# Output of a DFT surrogate for known or invented materials

Within ML-r²SCAN, the PdCa–amorphous zirconia interface (remark: a learned potential made the glass; this method failed a lab check) is found to have an eWF of 3.58 eV.
rhombohedral ScNb3O6 (space group R32) was studied in ML-r²SCAN, where its high-frequency dielectric constant ε∞ (r2SCAN) equals 9.6.